ML-r2SCAN+rVV10 gives Ca6CoSb2 in P-62m, hexagonal an elastic stiffness C33 of 64 GPa.
ML-r2SCAN predicts that TiCoSrFe in P4mm, tetragonal has an elastic stiffness C33 of 75 GPa.